Estimates for ideal, clean interfaces

| compound | method | remark | work of separation [J/m²] |
|---|---|---|---|
| zinc hexafluorostannate (011̄2) (R3̄) on platinum tetrafluoride (110) (Fdd2) | surrogate r2SCAN+rVV10 | - | 0.9 |
| Hf₃Si₂(100) (P4/mbm) on zinc fluoride (100) (P4₂/mnm) | surrogate r2SCAN+rVV10 | this method failed a lab check: work of separation | 1.91 |
| beryllium selenide (100) (F4̄3m) on cadmium selenide (112̄0) (P6₃mc) | surrogate r2SCAN+rVV10 | - | 0.87 |
| molybdenum dioxide (010) (tugarinovite structure)–zinc(0001) interface | surrogate r2SCAN+rVV10 | this method has passed no lab check, and failed one on pairs that react | 0.67 |
| lanthanum scandate (100) (orthorhombic perovskite structure)–gallium(010) interface | surrogate r2SCAN+rVV10 | this method failed a lab check: a work of adhesion's change between two substrates | 1.18 |
| iridium(111) (Fm3̄m) on barium chloride (100) (Pnma) | surrogate r2SCAN+rVV10 | this method failed a lab check: work of separation | 0.74 |
| indium(110) (I4/mmm) on V₃Ge(110) (Pm3̄n) | surrogate r2SCAN+rVV10 | - | 2.95 |
| tungsten(110) (Im3̄m) on BaTiSi₃O₉(0001) (P6̄c2) | surrogate r2SCAN+rVV10 | this method failed a lab check: work of separation | 1.97 |
| P63/mmc Zn(0001) on I4/mmm Gd2BiO2(101) | surrogate r2SCAN+rVV10 | - | 0.82 |
| yttrium phosphate (100) (zircon structure)–CuZn(110) interface | surrogate r2SCAN+rVV10 | this method failed a lab check: a work of adhesion's change between two substrates | 0.63 |
| CuZn(110) on Al-ended LiAlO2(101) (γ-LiAlO2 structure) | surrogate r2SCAN+rVV10 | this method failed a lab check: a work of adhesion's change between two substrates | 1.26 |
| ScPt₃(111) (Pm3̄m) on cadmium chloride (0001) (R3̄m) | surrogate r2SCAN+rVV10 | this method failed a lab check: work of separation | 0.5 |